# Estimates from a network trained on simulations for possibly hypothetical materials (not calculations)

When Co5WMo6 (Immm) is calculated with ML-r²SCAN, the DOS(EF) is 0.616 per eV per atom.

When Ca5Sn3N (I4/mcm) is calculated with ML-r²SCAN, the DOS(EF) is 0.482 per eV per atom.

When Ag3InGa2 (Pmmn) is calculated with ML-r²SCAN, the DOS(EF) is 0.280 per eV per atom.

We ran ML-r²SCAN on ZrNbAu (P4/nmm) and found that its DOS(EF) is 0.84 per eV per atom.

When Ba5Sr2Ca6Ag3Mo5 (P3m1) is calculated with ML-r²SCAN, the DOS(EF) is 0.689 per eV per atom.

We ran ML-r²SCAN on YRh3Sn2 (P6/mmm) and found that its DOS(EF) is 0.315 per eV per atom.

When Ba2Y6Sc3In10Ir5 (I4/mmm) is calculated with ML-r²SCAN, the DOS(EF) is 0.537 per eV per atom.

We ran ML-r²SCAN on YPt3 (R-3m) and found that its DOS(EF) is 0.712 per eV per atom.

When Mg2RuSb (P6_3/mmc) is calculated with ML-r²SCAN, the DOS(EF) is 0.440 per eV per atom.

We ran ML-r²SCAN on Na4Sr2GeIr2 (P-62m) and found that its DOS(EF) is 0.411 per eV per atom.

We ran ML-r²SCAN on VFeRuPt (Pmmm) and found that its DOS(EF) is 0.672 per eV per atom.

We ran ML-r²SCAN on SrPt4Si4 (I4/m) and found that its DOS(EF) is 0.169 per eV per atom.

When InGe7Pd43Au23 (P2_1/m) is calculated with ML-r²SCAN, the DOS(EF) is 0.338 per eV per atom.

When TaNbPt4 (C2/m) is calculated with ML-r²SCAN, the DOS(EF) is 0.374 per eV per atom.

When Mg2ZrSn3 (P4/mmm) is calculated with ML-r²SCAN, the DOS(EF) is 0.477 per eV per atom.

We ran ML-r²SCAN on Y3RuBi2 (P4/mmm) and found that its DOS(EF) is 0.369 per eV per atom.

We ran ML-r²SCAN on AgBi7Sb7Se2S7 (R-3m) and found that its DOS(EF) is 0.174 per eV per atom.

We ran ML-r²SCAN on Sc4SiS2 (Cmmm) and found that its DOS(EF) is 0.545 per eV per atom.

When BaSr14La (P4/mmm) is calculated with ML-r²SCAN, the DOS(EF) is 0.90 per eV per atom.

We ran ML-r²SCAN on Ba6Sr3Mg2Al27In5 (Cm) and found that its DOS(EF) is 0.312 per eV per atom.

We ran ML-r²SCAN on Sc2TiNi10Pt (C2/m) and found that its DOS(EF) is 0.81 per eV per atom.

We ran ML-r²SCAN on LaHf9Zn5Co2Mo3 (Immm) and found that its DOS(EF) is 0.661 per eV per atom.

When Rh2AgSn (I4/mmm) is calculated with ML-r²SCAN, the DOS(EF) is 0.406 per eV per atom.

When RhTiZn (Amm2) is calculated with ML-r²SCAN, the DOS(EF) is 0.490 per eV per atom.